Machine-learning estimates, not calculations

A-type lanthanum oxide, Cl_i-Mn_La associate by surrogate HSE06 hybrid DFT (remark: shallow levels aren't counted) → transition level ε(3-/4-) measured from the VBM 5.24 eV
diamond-cubic germanium (space group Fd-3m), H_i-Mg_Ge associate by ML-HSE06 hybrid DFT → Eb for (Mg_Ge-H_i)⁻ from Mg_Ge²⁻ + H_i⁺ (isolated defects minus complex) 1.1 eV
CaF2 (space group Fm-3m), Ni migration by the vacancy mechanism, fluorite-type, on Ca's site, paired with a vacancy of Ca, charge -2 by ML-predicted r2SCAN meta-GGA → migration barrier 1.84 eV
beta-silicon carbide, Y_Si-Cl_C associate by ML-estimated HSE06 hybrid DFT (remark: shallow levels aren't counted) → donor ionization energy (+/0) 0.12 eV